These calculated values have been blurred a little, so none is exact

## bixbyite In2O3, fluorine substituting for oxygen paired with an oxygen vacancy
approximate HSE06 results
thermodynamic +2/+1 level above the valence band: 2.49 eV